# A fitted model's guesses for known or invented materials (not simulated directly)

When a dilute Rh solute in fcc aluminum is calculated with ML-DFT-r2SCAN, the ΔH<sub>sol</sub> (elemental solute reference) is -2.2 eV.
When monoclinic Hf<sub>2</sub>N<sub>3</sub> (space group Cm, No. 8) is calculated with ML-DFT-HSE06, the estimated bandgap energy is 2.0 eV.